Neural-network predictions for materials that may not exist.

According to ML-r2SCAN+rVV10 with HSE06 band edges, CdZnTe₂(100) [zincblende (110)] with a HfW₂(110) overlayer (remark: this method failed a lab check) has an n-type SBH of 0.43 eV. At the ML-r2SCAN+rVV10 with HSE06 band edges level, Sr₂GeSe₄(100) with a Sn(110) overlayer (remark: this method failed a lab check) shows an n-type SBH of 0.83 eV. According to ML-r2SCAN+rVV10 with HSE06 band edges, rhombohedral Al₂O₃(011̄2) with an InTe(100) overlayer (remark: this method failed a lab check) has an n-type SBH of 4.23 eV. At the ML-r2SCAN+rVV10 with HSE06 band edges level, monoclinic Ga₂O₃(100) with a TbHg(110) overlayer (remark: this method failed a lab check; 4f levels left out) shows an n-type SBH of -0.02 eV.